Estimates, from a fitted model

For each compound: ML-estimated energy of formation [eV/atom]; ML-estimated melting point T_m [K]; ML-estimated volume per atom [Å³]; ML-estimated Debye temperature θ_D [K]
HgRh2F8: -1.7 869 12.8 242
Cs2NaNd0.99Gd0.01Cl6: -2.5 1067 32 185
H5Sb3O10: -1.4 910 9.9 432
TbSBr: -2.3 1481 28 195
Rb2Ge3O7: -2.1 1313 15.0 378
RbH2ClO: -1.5 550 18.1 208
Hf0.6Ta3.4C2.68: -0.79 3555 12.7 470
cesium tetrabromopalladate(II): -1.4 734 42 110
Sn0.86V0.14S2: -0.54 1031 23 232
CuRh: 0.03 1501 12.8 359
TiCoS3: -1.1 1346 17.0 357
KTcS4: -0.72 861 25 194
CuPr2H2S3O8: -2.0 1056 12.9 356
Pt3Ce [Pm-3m, no. 221]: -0.9 1955 17.7 229
CuGa: -0.13 760 14.1 344
Pt3Os2: 0.05 2235 14.6 331
La2V4O13 [C2221]: -2.9 1369 14.1 342
CSO5: -1.3 464 12.2 380
TlAg2Te2: -0.16 796 27 115
GaTe5 [R32, no. 155]: -0.19 722 33 166
YDyO3: -3.9 2511 14.4 445
NiSr2SO6: -2.4 1650 12.1 406
Al7S [Cmcm, no. 63]: -0.22 1012 17.8 450
Zn13Er: -0.20 1019 15.7 348